| Compound | Space group | Theory | Result |
|---|---|---|---|
| Rh2LuGe | No. 1 | ML-r²SCAN | hyperbolic spectral bandwidth Δ(ħω) 0.000 eV |
| SnGaIn4Sr2 | No. 156 | ML-r²SCAN | density of states at the Fermi energy 0.307 per eV per atom |